The following values are all machine-learning estimates of the named functional's results, rather than calculations or measurements. Some random noise has been added.

If you need the binding energy (positive if they attract) (between neutral defects) for a vacancy of Si next to Sb on C's site in 3C-SiC (F-43m), estimated hybrid DFT (HSE06) gives about 7.51 eV.
Entry for interstitial N next to interstitial Nb in C (Fd-3m): estimated hybrid DFT (HSE06) E<sub>bind</sub> (neutral pair from neutral constituents, > 0 is attractive) = 6.4 eV.
For substitutional tellurium on the Si site at the interface between Pt and Si(110) (remark: an idealized interface), we find the estimated DFT (r2SCAN) interfacial segregation energy (energy at the preferred interface site, taking the semiconductor interior as zero) to be -2.3 eV.
With the estimated r2SCAN+rVV10 functional, the interfacial work of separation for the Sn(100)-on-WB(110) interface carrying sulfur at a dose of 7.2e14 cm^-2 (remark: this method has passed no lab check, and failed one on pairs that react) works out to 0.6 J/m^2.
Entry for the a-Hf0.7Ga0.3O1.85/SiGe3(001) interface with the B_Si substitutional defect (remark: an idealized interface; a learned potential made the glass): estimated DFT (r2SCAN) bulk-to-interface transfer energy (dopant energy at the best interface site minus that in the semiconductor) = about -0.5 eV.
For the trap binding energy (last interstitial only, all species neutral, positive if trapped) for a single hydrogen interstitial bound to the Se4V complex in Ge, the estimated hybrid DFT (HSE06) value is 0.8 eV.
The estimated hybrid DFT (HSE06) prediction for the association energy (positive if bound) for neutral pair from neutral constituents of Ba on Ge's site next to Nb on Si's site in zinc-blende SiGe (F-43m, an ordered alloy) is about 3.20 eV.
The short answer is that the estimated DFT (r2SCAN) segregation energy (minimum dopant energy over interface sites minus its energy within the semiconductor) for indium on a host lattice site at the interface that SiGe(110) forms with Zr2Si (remark: an idealized interface) is -0.95 eV.
The value we adopt for the estimated DFT (r2SCAN) interfacial work of separation of the V(110)/PbF2(111) junction incorporating 3.3 atoms of fluorine per square nanometre (remark: not checked against measurements) is 1.53 J/m^2.
With the estimated hybrid DFT (HSE06) functional, the binding energy Eb for neutral pair from neutral constituents (isolated defects minus complex) for a nearest-neighbor O_i–Mn_i pair in alpha-gallium nitride works out to about 3.0 eV.
